| formula | symmetry | case | functional | remark | result |
|---|---|---|---|---|---|
| Tm3ZrN4 | Cmmm, No. 65 | (201) surface | ML-r²SCAN | - | energy of adsorption of OH (r²SCAN meta-GGA) -1.53 eV |
| Cu3Au(111)–MoSSe monolayer (S side down) interface | - | - | ML-r2SCAN+rVV10 with HSE06 band edges | this method failed a lab check | Ec − EF at the interface 0.39 eV |
| Sr3CdNi2O6 | Cm | - | ML-HSE06 | - | clamped-ion dielectric permittivity ε(∞) 4.12 |
| CaBiGaO5 | C2/c | Li on Ca's site, in the growth that favours it most | ML-r2SCAN with HSE06 band edges | further charges may be stable | defect formation enthalpy with the Fermi energy at midgap 1.93 eV |
| BL AgBiP2Se6 | - | - | ML-r2SCAN+rVV10 | this method failed a lab check | work of adhesion 0.262 J m⁻² |
| 72.6SiO2–27.4P2O5 glass (mol%) | - | - | ML-r2SCAN+rVV10 | a learned potential made the glass | mass density ρm 2.37 g/cm3 |
| half-Heusler FeZrTe | - | calculated at 300 K | ML-r²SCAN | - | lattice thermal conductivity without isotope scattering 24.8 W/m·K |
| topaz-type Al2GeO4F2 | - | magnesium dopant on an oxygen site (Mg_O) | ML-HSE06 | further charges may be stable | acceptor level (-1/0) above Ev 5.68 eV |
| Cs3KAu3 | C2/m | neutral K vacancy, K-rich | ML-r²SCAN | - | E_form 0.94 eV |
| La2O3(01-11) [P-3m1]/AgGaSe2(101) [I-42d] interface | - | - | ML-r2SCAN+rVV10 with HSE06 band edges | - | valence band offset ΔEv (positive if lower in AgGaSe2) -1.47 eV |
| Cs4Zn3F10 | Cmce, No. 64 | (041) surface, from the bulk band edges | ML-HSE06 | - | VBM depth below vacuum 7.62 eV |
| amorphous In20Sn10Se70 | - | - | ML-r2SCAN+rVV10 | a learned potential made the glass | formation energy relative to the pure elements -0.35 eV/atom |